{"compound": "barium copper aluminum silicide (Ba2Cu4AlSi3)", "space_group": "No. 115", "method": "ML-DFT (r2SCAN)", "plasma frequency [eV]": 4.63}
{"compound": "Zr-Ga-Co-Ni compound Zr7Ga3Co21Ni15", "space_group": "No. 12", "method": "ML-DFT (r2SCAN)", "plasma frequency [eV]": 2.37}
{"compound": "ruthenium telluride (RuTe)", "space_group": "No. 129", "method": "ML-r2SCAN+rVV10", "plasma frequency [eV]": 2.69}
{"compound": "Ta-Nb-Zn compound TaNb3Zn8", "space_group": "No. 156", "method": "ML-DFT (r2SCAN)", "plasma frequency [eV]": 2.45}
{"compound": "Y4Ho8Te12S3", "space_group": "No. 87", "method": "ML-r2SCAN+rVV10", "plasma frequency [eV]": 2.95}
{"compound": "Zn-Al compound Zn2Al", "space_group": "No. 24", "method": "ML-DFT (r2SCAN)", "plasma frequency [eV]": 8.16}
{"compound": "Ba-Sr-Cu-Sn compound BaSrCuSn", "space_group": "No. 107", "method": "ML-DFT (r2SCAN)", "plasma frequency [eV]": 2.53}
{"compound": "HfPt5Al2", "space_group": "I4/mmm", "method": "ML-DFT (r2SCAN)", "plasma frequency [eV]": 3.49}
{"compound": "Sr3Pd7Ge4", "space_group": "C2/m", "method": "ML-DFT (r2SCAN)", "plasma frequency [eV]": 3.09}
{"compound": "MnPdZn4", "space_group": "P4/mmm", "method": "ML-DFT (r2SCAN)", "plasma frequency [eV]": 6.05}
{"compound": "Ba2YbInSe5", "space_group": "Cmc21", "method": "ML-r2SCAN+rVV10", "plasma frequency [eV]": 0.74}
{"compound": "manganese cobalt germanide (MnCo3Ge2)", "space_group": "No. 51", "method": "ML-DFT (r2SCAN)", "plasma frequency [eV]": 3.37}
{"compound": "Mn-In compound Mn5In", "space_group": "No. 12", "method": "ML-DFT (r2SCAN)", "plasma frequency [eV]": 3.33}
{"compound": "tungsten copper germanide (W2CuGe4)", "space_group": "No. 63", "method": "ML-DFT (r2SCAN)", "plasma frequency [eV]": 2.75}
{"compound": "zinc platinum germanide (Zn7Pt4Ge)", "space_group": "No. 8", "method": "ML-DFT (r2SCAN)", "plasma frequency [eV]": 5.04}
{"compound": "B6In", "space_group": "No. 148", "method": "ML-DFT (r2SCAN)", "plasma frequency [eV]": 3.59}
{"compound": "ZrNiAl3", "space_group": "Pnma", "method": "ML-DFT (r2SCAN)", "plasma frequency [eV]": 3.19}
{"compound": "Ca7Sc12Ga35Co20Ag", "space_group": "No. 35", "method": "ML-DFT (r2SCAN)", "plasma frequency [eV]": 1.80}
{"compound": "Mn-Rh-Zn compound Mn2Rh3Zn", "space_group": "No. 156", "method": "ML-DFT (r2SCAN)", "plasma frequency [eV]": 3.29}
{"compound": "Sr-Pt-Ca-V compound Sr2Pt4CaV3", "space_group": "No. 115", "method": "ML-DFT (r2SCAN)", "plasma frequency [eV]": 1.99}
{"compound": "Ca-Mg-Ag compound CaMgAg6", "space_group": "No. 25", "method": "ML-DFT (r2SCAN)", "plasma frequency [eV]": 6.16}
{"compound": "Sc3Mg3RhIrCu", "space_group": "No. 85", "method": "ML-DFT (r2SCAN)", "plasma frequency [eV]": 3.44}
{"compound": "MgZr3Zn2", "space_group": "Imm2", "method": "ML-DFT (r2SCAN)", "plasma frequency [eV]": 2.33}
{"compound": "iron palladium antimonide (Fe3PdSb8)", "space_group": "No. 167", "method": "ML-DFT (r2SCAN)", "plasma frequency [eV]": 2.06}
{"compound": "La-Sc-Rh compound LaScRh", "space_group": "No. 129", "method": "ML-DFT (r2SCAN)", "plasma frequency [eV]": 3.75}
{"compound": "Ti6Hf2Pd", "space_group": "C2/m", "method": "ML-DFT (r2SCAN)", "plasma frequency [eV]": 2.50}
{"compound": "NbAl2V3Ni2Rh", "space_group": "No. 12", "method": "ML-DFT (r2SCAN)", "plasma frequency [eV]": 2.17}
{"compound": "Ba2Si2Na", "space_group": "No. 36", "method": "ML-DFT (r2SCAN)", "plasma frequency [eV]": 1.58}
{"compound": "Ta3Mn3Ag12Sb2Au12", "space_group": "No. 123", "method": "ML-DFT (r2SCAN)", "plasma frequency [eV]": 4.27}
{"compound": "Ba-Y-Ga-W compound Ba3YGaW2", "space_group": "No. 187", "method": "ML-DFT (r2SCAN)", "plasma frequency [eV]": 2.32}
{"compound": "magnesium aluminum germanide (MgAlGe)", "space_group": "No. 189", "method": "ML-DFT (r2SCAN)", "plasma frequency [eV]": 5.05}
{"compound": "Na3Al4Cu6Ni15B5", "space_group": "Pc", "method": "ML-DFT (r2SCAN)", "plasma frequency [eV]": 3.02}